Q: What does ML-DFT (r2SCAN) give for Y3Ti6Al7Ga2Fe10 (P4mm)?
A: The volume-normalized absorption cross section of a small nanosphere in water (700–1350 nm) is 4.6 μm²/μm³.